{"formula": "La₂MgMn₂", "sg": "C2/c, no. 15", "case": "(111̄) surface", "xc": "an ML model of the study of adsorption in HSE06 (starting from r2SCAN's structures)", "DFT-HSE06 adsorption energy of atomic carbon [eV]": 1.6}
{"formula": "Te2Ni", "sg": "Fd-3m", "case": "(111) surface", "xc": "ML-DFT-r2SCAN", "E_ads(H) from r2SCAN [eV]": 0.1}
{"formula": "Y₃Hf₅N₉", "sg": "Cm, no. 8", "case": "(100) surface", "xc": "an ML model of the study of adsorption in HSE06 (starting from r2SCAN+rVV10's structures)", "ΔE_ads(CO) at the HSE06 level [eV]": -1.2}
{"formula": "Ba₂Y₂Si₂O₉", "sg": "P2₁/c, no. 14", "case": "(101̄) surface", "xc": "an ML model of the study of adsorption in HSE06+D4 (starting from r2SCAN's structures)", "fluorine adsorption energy E_ads at the HSE06-D4 level [eV]": 0.7}
{"formula": "Fe5Mo4", "sg": "I4/mmm", "case": "(112) surface", "xc": "ML-BEEF-vdW, on RPBE's structures", "E_ads of CO (BEEF-vdW) [eV]": -2.0}
{"formula": "Y₂MoAl₃", "sg": "P6̄m2, no. 187", "case": "(0001) surface", "xc": "ML-RPBE", "adsorption energy of atomic nitrogen at the GGA-RPBE level [eV]": -1.6}
{"formula": "ZnIn₅S₈", "sg": "F4̄3m, no. 216", "case": "(100) surface", "xc": "an ML model of the study of adsorption in HSE06 (starting from r2SCAN's structures)", "ΔE_ads(CO) at the HSE06 level [eV]": -0.2}
{"formula": "NbMo₂Ge", "sg": "C2/m, no. 12", "case": "(001) surface", "xc": "ML-RPBE", "adsorption energy of atomic carbon at the GGA-RPBE level [eV]": 1.4}
{"formula": "RhPd₇", "sg": "I4/mmm, no. 139", "case": "(114) surface", "xc": "ML-DFT-r2SCAN", "OH adsorption energy (r2SCAN) [eV]": 0.2}
{"formula": "Nb2V4ZnRe3Pt2", "sg": "I-42m", "case": "(001) surface", "xc": "ML-RPBE", "adsorption energy of atomic hydrogen at the GGA-RPBE level [eV]": -0.4}
{"formula": "MgHf₂C₃", "sg": "Pnma, no. 62", "case": "(010) surface", "xc": "ML-RPBE", "adsorption energy of atomic oxygen at the GGA-RPBE level [eV]": -0.7}
{"formula": "Ho₂Pd₂Pb", "sg": "P4/mbm, no. 127", "case": "(201) surface", "xc": "ML-DFT-r2SCAN", "E_ads(S) from r2SCAN [eV]": -2.4}